Output of a DFT surrogate for known or invented materials:

Within ML-DFT-r2SCAN, amorphous Si72Al28 oxynitride with 12% N (remark: a learned potential made the glass) is found to have a ΔE_form of -2.69 eV atom⁻¹.
Within ML-r2SCAN+rVV10, N12H10Hg (P2_1/c) is found to have a conduction-band effective mass of 2.32 m_e.
Br on S's site in BaS3 (P-421m) was studied in ML-r2SCAN+rVV10 with HSE06 band edges (remark: further charges may be stable), where its (+/0) donor level above the valence band equals 0.70 eV.
Within ML-DFT-r2SCAN, Si0.97Na0.03O1.96 glass (remark: a learned potential made the glass) is found to have a zero-frequency dielectric constant of 3.98.
Within ML-DFT-r2SCAN, Zr2Nb2PtC2 (I4mm) is found to have an intrinsic resistivity at 300 K of 33.5 μΩ·cm.
The (010) surface of Nb4C2SeS3 (Cm) was studied in ML-r2SCAN+rVV10, where its E_vac − EF equals 5.27 eV.
Within an ML model of the study of a defect (r2SCAN, against HSE06's band edges), a manganese-for-carbon substitution in C3N2O3 (Cmcm, no. 63) (remark: further charges may be stable) is found to have an E_f(defect) at EF = (EV + EC)/2 for the most favorable chemical potentials of 2.51 eV.
Interstitial Bi diffusion in NaPaBi4TeS8 (P1) (ion charge: 3, path: the easiest) was studied in ML-r2SCAN+rVV10 on a learned potential's paths, where its barrier height for migration equals 0.78 eV.
Sr2InF7 (R-3m) was studied in ML-DFT-r2SCAN, where its valence-band hole effective mass equals 7.8 m_e.
The (0001) surface of SrCu9Co4 (R-3m) was studied in ML-DFT-r2SCAN, where its E_vac − EF equals 2.87 eV.
KF (P63/mmc) was studied in ML-DFT-r2SCAN, where its valence-band hole effective mass equals 5.9 m_e.
Rb5Cd2Sn2GeP7 (P-1) (temperature: 300) was studied in ML-r2SCAN+rVV10, where its Tr(κL)/3 of the isotopically pure material at 300 K (BTE, r2SCAN functional) equals 0.70 W m-1 K-1.
β-Al0.25In0.25Ga1.5O3/β-AlGaO3 on β-Al0.5In0.5GaO3(010) was studied in an ML model of a dielectric-dependent hybrid + SOC (remark: this method failed a lab check), where its Ec(β-AlGaO3) - Ec(β-Al0.25In0.25Ga1.5O3) equals 0.96 eV.
Within ML-r2SCAN+rVV10, the VN(100)/monolayer PtTe2 junction is found to have an unrelaxed work of adhesion of 0.69 J/m2.
Within an ML model of the study of adsorption in HSE06 (starting from r2SCAN's structures), the (10-11) surface of CaMnO2 (P3121) is found to have an energy of adsorption of CO from the Heyd–Scuseria–Ernzerhof (HSE06) functional of -0.70 eV.
LiZr6Zn7 (R-3) was studied in ML-DFT-r2SCAN, where its shear modulus μ equals 40.4 GPa.